Formula & Symmetry & Case & Theory & Remark & Result \\
\hline
Mo & Pm-3n & dilute O solute & ML-DFT (r2SCAN) & - & heat of solution ΔH$_{sol}$ from the pure element -0.50 eV \\
LaFeN$_{2}$ & I$\bar{4}$2d & - & ML-DFT (r2SCAN) & - & formation energy per atom -0.85 eV atom⁻¹ \\
Ca$_{3}$GeSe$_{2}$S$_{2}$ & Cmc2$_{1}$ & - & ML-r2SCAN+rVV10 & - & electron effective mass 0.32 m0 \\
La$_{2}$Ta$_{2}$Mn$_{2}$Fe$_{2}$O$_{15}$ & P$\bar{1}$ & - & ML-r2SCAN+U and HSE06 & - & electronic contribution to the dielectric constant 5.22 \\
Ge$_{4}$Se$_{9}$ & Pca2$_{1}$ & nitrogen substitutional on selenium & ML-r2SCAN+rVV10 with HSE06 band edges & further charges may be stable & trap level E$_{t}$ − E$_{v}$ (-/0) 1.03 eV \\
Zr$_{2}$CuGeSi$_{2}$ & Pm & - & ML-DFT (r2SCAN) & - & ħω_p 3.55 eV \\
ordered Ba$_{1.5}$Ca$_{1.5}$P$_{2}$ & I4$_{1}$/amd & - & ML-DFT (r2SCAN) & - & bulk modulus 37.6 GPa \\
amorphous Ta67Y33 oxide & - & - & ML-DFT (r2SCAN) & a learned potential made the glass & predicted electronic gap counting tail states 3.80 eV \\
LaB$_{6}$(111) on AlPO$_{4}$(0001) & - & - & ML-r2SCAN+rVV10 with HSE06 band edges & this method failed a lab check & n-type SBH 2.73 eV \\
PdIr$_{7}$ & Fm$\bar{3}$m & - & ML-DFT (r2SCAN) & - & ħω_p 8.79 eV \\
Ba$_{3}$Nb$_{2}$VTc$_{3}$Se$_{21}$ & P$\bar{1}$ & - & ML-DFT (r2SCAN) & - & modulus of rigidity (G) 13.8 GPa \\
V2Pd8Zn & C2/m & - & ML-DFT (r2SCAN) & - & ħω_p 2.39 eV \\
ordered Mg$_{0.5}$Zn$_{0.25}$Hg$_{0.25}$Te & Amm2 & neutral vacant tellurium site, Te-rich growth conditions & ML-r2SCAN+rVV10 & - & E$_{f}$ 2.10 eV \\
(201)-oriented Zr$_{2}$NbBi surface & P4/mmm & - & ML-DFT (r2SCAN) & - & CO adsorption energy using the regularized-restored SCAN (r²SCAN) functional -3.10 eV \\
I in Au at 600 K & - & - & ML-DFT (r2SCAN) & - & Gibbs free energy of grain boundary segregation -0.69 eV \\
Sc$_{6}$PtTe$_{2}$ & P$\bar{6}$2m & tellurium vacancy (Va$_{Te}$) diffusion, path: the easiest & ML-r2SCAN on a learned potential's paths & - & migration barrier 1.76 eV \\
Tm$_{2}$GeSi$_{2}$ & Immm & - & ML-DFT (r2SCAN) & - & resistivity ρ at 300 K 23.4 μΩ·cm \\
CaLa3Pd12 & P4/mmm & - & ML-DFT (r2SCAN) & - & formation energy per atom -0.74 eV atom⁻¹ \\
CsSc$_{3}$In$_{2}$Se$_{6}$ & P$\bar{1}$ & neutral vacant cesium site, Cs-rich growth conditions & ML-r2SCAN+rVV10 & - & E$_{f}$ 2.71 eV \\
a-Ti$_{18.7}$Ba$_{9.5}$Ta$_{7.1}$O$_{64.7}$ & - & - & ML-r2SCAN+rVV10 & a learned potential made the glass & formation energy per atom -3.32 eV atom⁻¹ \\
SnSe$_{2}$(0001) deposited on Cu$_{2}$CdGeTe$_{4}$(110) & - & - & ML-r2SCAN+rVV10 & this method failed a lab check & W$_{sep}$ 0.27 J m-2 \\
La$_{4}$Ga$_{3}$Sn$_{2}$Rh$_{8}$Au$_{3}$ & P1 & - & ML-DFT (r2SCAN) & - & ħω_p 2.64 eV \\
ordered MgSn$_{0.5}$Ge$_{0.5}$N$_{2}$ & Pmn2$_{1}$ & gold interstitial, in the growth regime where the defect forms most readily & ML-r2SCAN with HSE06 band edges & further charges may be stable & defect formation energy E^f for a mid-gap Fermi level 4.52 eV \\
R-3m Ca2PI(10-14) on P-4m2 AlInAs2(100) [zincblende (110)] & - & - & ML-r2SCAN+rVV10 with HSE06 band edges & - & valence band lineup (Ca$_{2}$PI measured from AlInAs$_{2}$) -0.49 eV \\
Mn$_{2}$TlAs$_{2}$ & I4/mmm & - & ML-DFT (r2SCAN) & - & formation energy per atom -0.30 eV atom⁻¹ \\
RbWCl$_{6}$ & C2/c & - & ML-r2SCAN+U+rVV10 & - & electron effective mass 4.0 m0 \\
Sr$_{4}$CoMg$_{2}$ & C2/m & - & ML-DFT (r2SCAN) & - & resistivity ρ at 300 K 54 μΩ·cm \\
Im-3m Li(110) on I41md TaAs(001) & - & - & ML-r2SCAN+rVV10 & this method failed a lab check & W$_{sep}$ 2.64 J m-2 \\
LuGa2Si5Se2O13 & R-3m & (01-12) surface & ML-r2SCAN+rVV10 & - & IP 5.83 eV \\
Mo(110) on AgGaSe$_{2}$(101) & - & - & ML-r2SCAN+rVV10 with HSE06 band edges & this method failed a lab check & n-type SBH 0.35 eV \\
Rb3SbO3 & P213 & (110) surface & ML-DFT (r2SCAN) & - & surface energy σ 0.31 J m-2 \\
Cu4Ge5N4 & P-3m1 & - & ML-DFT (r2SCAN) & - & formation energy per atom 0.13 eV atom⁻¹ \\